# Neural-network predictions for real and hypothetical materials (not calculations)

With ML-r²SCAN, we obtain for Bi8BaAs4Te6 in P2/m a G-modulus of 17.5 GPa. Calculations on WSeS in P213 with ML-HSE06 with spin-orbit coupling where it matters, averaged at 300 K, over all directions yield an avg. mh* at the HSE06 level of 0.98 m0. Calculations on ScHf9TaO21 in P-1 with ML-r²SCAN yield a G-modulus of 103 GPa. With ML-r²SCAN+rVV10, we obtain for Ge–Si–Te–Se glass (32 at.% Ge, 14 at.% Si, 28 at.% Te and 26 at.% Se) (remark: a learned potential made the glass) a ΔEf of -0.08 eV/atom. Calculations on the (010) face of VZr2N2 in C2/m with ML-r²SCAN yield an electron work function of 3.08 eV. With ML-r²SCAN, we obtain for a dilute Sc solute in face-centered cubic elemental silver a solution energy relative to the elemental solute of -0.50 eV. Calculations on AlYRb2Te6 in Pnma with ML-r²SCAN, without spin-orbit coupling, averaged at 300 K, over all directions yield a mean hole effective mass mh* of 0.74 m0. Calculations on amorphous Sb66Mg34 oxynitride with 17% N with ML-HSE06 (remark: a learned potential made the glass) yield an estimated gap with tail states of 3.06 eV.